In place of calculations or measurements, all entries below give a machine-learned model's estimate of what the named method would yield. Some random noise has been added.

For reference, the estimated r2SCAN segregation energy per atom (most stable interface position minus a position inside the semiconductor) for an interstitial W atom at the interface of Er3Si5 on Si(110) (remark: an idealized interface) is about -2.8 eV.
Estimated pair binding energy (energy of the isolated neutral defects minus that of the neutral pair) for a pair of adjacent defects in SrTiO3 (I4/mcm) comprising interstitial vanadium and substitutional F on the O site (estimated HSE06): 0.34 eV.
Entry for the first-neighbour pair formed by an interstitial Pt atom and Sn on the Si sublattice in Si2N2O (Cmc21): estimated HSE06 pair binding energy (energy of the isolated neutral defects minus that of the neutral pair) = about 1.34 eV.
For the Na-on-W substitution and As occupying one W site on neighbouring sites in monolayer WS2, the pair stabilization energy (energy saved by combining two neutral defects into a neutral complex) expected from estimated HSE06 is 1.11 eV.
Based on estimated HSE06, the neutral-state binding energy for an extra Zr atom between lattice sites directly beside a single Na interstitial in SiGe is estimated at 1.1 eV.
The relaxed work of separation (impurity left on the energetically preferred surface) that estimated r2SCAN+rVV10 assigns to a layer of Pb(111) on a substrate of CaMoO4(112) (scheelite structure) with B at a coverage of 0.43 ML sandwiched between them (remark: this method failed a lab check: a work of adhesion's change between two substrates) is 0.3 J/m2.
The value we adopt for the estimated r2SCAN bulk-to-interface transfer energy (dopant energy at the best interface site minus that in the semiconductor) of Sn substituting for Si sitting between the Lu3Si5 (AlB2 type with ordered vacancies) film and the Si(111) surface (remark: an idealized interface) is -0.5 eV.
Result for a pair of adjacent defects in wurtzite ZnO comprising the Au interstitial and the Mo_i defect, estimated HSE06 level, defect binding energy (pair and separate parts all uncharged, positive means bound): 2.5 eV.
Checked the estimated r2SCAN bulk-to-interface segregation energy for an interface between Ta2B (relaxed from COD 1511330) and Si(001) containing interstitial Au (remark: an idealized interface) and got about -2.0 eV.
When Li at a site normally held by Zr with substitutional Cl on the O site as its nearest neighbour in ZrO2 (P21/c) is treated with estimated HSE06, the pair binding strength (energy by which the neutral pair lies below its separate neutral constituents) is 6.1 eV.
Based on estimated HSE06, the pair binding energy (neutral charge states, negative if unbound) for the S_O substitutional defect and a single Ni atom replacing Sn on neighbouring sites in SnO2 is estimated at 1.5 eV.
For Ni at an interstitial site at the interface that Si(111) forms with Y5Ge3 (Mn5Si3 type) (remark: an idealized interface), the segregation energy per atom (most stable interface position minus a position inside the semiconductor) at the estimated r2SCAN level of theory is -1.2 eV.
We consider a film of Ta(110) on BaO(110) (rock salt structure) with N at 13.4 atoms per nm² at the interface (remark: not checked against measurements), for which the estimated r2SCAN work of separation after relaxation is 1.10 J/m².
If you need the association energy (energy released on pairing, with all species neutral) for the nearest-neighbour pair of substitutional Sr on the Si site and Mn on the Si sublattice in 4H-SiC, estimated HSE06 gives about 1.20 eV.
Q: What is the estimated HSE06 neutral complex binding energy for Mg at a site normally held by Ga paired with one Ni atom in place of a host Ga atom at nearest-neighbour distance in GaSb? A: 0.24 eV.
The estimated HSE06 value of the pairing energy (isolated neutral defects minus neutral pair, positive if bound) for the Ag interstitial as a nearest neighbour of interstitial Nb in Si is 0.92 eV.
We report the estimated HSE06 pair binding energy for the B_Si substitutional defect directly beside Cd occupying one Ge site in SiGe, ordered as zinc blende (the real alloy is random) (remark: all defects neutral) as 0.3 eV.
For Br at a site normally held by Sb immediately neighbouring one Ta atom in an interstitial position in zinc-blende GaSb (remark: all defects neutral), estimated HSE06 gives the pair binding energy as about 1.3 eV.
